Learned estimates of DFT results for known or invented materials (not calculations)

At the ML-r²SCAN level, the Si(001)/ScRh interface shows an interfacial energy γ of 0.4 J m-2. According to ML-r²SCAN, the (10-16) face of Ti$_{5}$GeBi$_{4}$ [P6$_{3}$/mmc] has a work function Φ of 4.2 eV. According to ML-r2SCAN+rVV10 with HSE06 band edges, CuS$_{2}$(100) (Pa-3) on ScN(100) (Fm-3m) (remark: this method failed a lab check) has an n-type Schottky barrier of 0.8 eV. According to ML-r2SCAN+rVV10, an Au(100) contact to 1L-WSSe (Se side down) has an unrelaxed work of adhesion of 0.7 J m-2. At the ML-r²SCAN level, Zn$_{2}$CrSe$_{3}$ [Imm2] shows a B$_{0}$ of 60 GPa. At the ML-r2SCAN with hybrid band edges level, a-P$_{0.7}$Ba$_{0.3}$O$_{2.05}$/GaN (remark: a learned potential made the glass; this method failed a lab check) shows an electron barrier height of 3.8 eV. At the ML-r2SCAN+rVV10 level, a film of MnPS$_{3}$(001) (C2/m) on SrZrO$_{3}$(001) (Pnma) (remark: this method failed a lab check) shows a work of separation per unit area of 0.3 J m-2. According to ML-HSE, MnI$_{2}$·2H$_{2}$O [C2/m] (remark: without LO-TO splitting) has a highest phonon wavenumber at q = 0 (without LO–TO splitting) of 3528 cm-1. At the ML-r2SCAN+rVV10 level, the (11-1) face of Tl$_{8}$Te$_{3}$SeS$_{8}$ [P2$_{1}$/c] shows an IP of 4.8 eV. At the ML-r²SCAN level, CoIn2Si2 [I4/mmm] shows an orientation-averaged linear expansion coefficient α(300 K) of 15 ppm/K. According to ML-r²SCAN, Ba2Ag24Bi2Pd7 [C2] has an unscreened plasma frequency of 3.6 eV. According to ML-r2SCAN and r2SCAN+rVV10, FrSiBr$_{2}$Cl$_{3}$ [P-1] has a low-frequency dielectric constant of 4.7.